ML-r²SCAN+rVV10 gives hexagonal ordered MoSe1.5S0.5 (space group P-6m2) an orientation-averaged linear expansion coefficient α(300 K) of 7.8 10⁻⁶/K.